Estimated by a model fitted to DFT

theta-Al2O3, complex formed by a P-on-Al substitution and a Zn-on-Al substitution by surrogate HSE => E_b (neutral pair from neutral constituents, positive means attraction) 3.83 eV
HfZrO4 (Pc), In on Hf's site next to Sr on Zr's site, an ordered alloy by surrogate HSE => E_b (In_Hf^× + Sr_Zr^•• → (In_Hf-Sr_Zr)^••, positive means attraction) 0.41 eV
monoclinic ZrO2, complex formed by a Si-on-Zr substitution and interstitial Na by ML-HSE => E_b (Si_Zr′′ + Na_i^• → (Si_Zr-Na_i)′, positive means attraction) 1.17 eV
β-Ga2O3, complex formed by a Ca-on-Ga substitution and a La-on-Ga substitution by ML-estimated HSE => E_b (Fermi energy at the conduction band edge, positive means attraction) 0.04 eV
ZnO, complex formed by a Zr-on-Zn substitution and a Zr-on-Zn substitution by ML-estimated HSE => E_b (neutral pair from neutral constituents, positive means attraction) -0.75 eV
molybdenite (MoS2) (P63/mmc), complex formed by a Sn-on-Mo substitution and interstitial F by estimated HSE => E_b (Sn_Mo′′ + F_i′ → (Sn_Mo-F_i)′′′, positive means attraction) -0.66 eV
AlN, complex formed by a Fe-on-Al substitution and a La-on-Al substitution by surrogate HSE => E_b (neutral pair from neutral constituents, positive means attraction) 0.2 eV
zinc-blende InP (F-43m), Si on In's site next to Ti on In's site by surrogate HSE => E_b (Si_In^• + Ti_In^• → (Si_In-Ti_In)^••, positive means attraction) -0.29 eV
monoclinic HfO2, complex formed by a Ti-on-Hf substitution and interstitial K by ML-estimated HSE => E_b (Ti_Hf′ + K_i^• → (Ti_Hf-K_i)^×, positive means attraction) 0.77 eV
GaN, complex formed by a Te-on-N substitution and interstitial H by surrogate HSE => E_b (Fermi energy at the valence band edge, positive means attraction) -0.52 eV
zinc-blende GaAs (F-43m), F on As's site next to Ga on As's site by ML-HSE => E_b (neutral pair from neutral constituents, positive means attraction) 1.76 eV
β-Si3N4, complex formed by a B-on-Si substitution and a Sr-on-Si substitution by ML-predicted HSE => E_b (B_Si′ + Sr_Si^× → (B_Si-Sr_Si)′, positive means attraction) 1.27 eV
Ge, complex formed by interstitial K and interstitial Na by surrogate HSE => E_b (Fermi energy at the valence band edge, positive means attraction) -0.16 eV
InGaZnO4 (P2/m), Na on Zn's site next to Sc on Ga's site, an ordered alloy by ML-estimated HSE => E_b (neutral pair from neutral constituents, positive means attraction) 0.02 eV
4H-SiC, complex formed by an Au-on-Si substitution and interstitial Cu by ML-HSE => E_b (neutral pair from neutral constituents, positive means attraction) 3.12 eV
Si, complex formed by interstitial C and interstitial Li by estimated HSE => E_b (Fermi energy at mid-gap, positive means attraction) 0.76 eV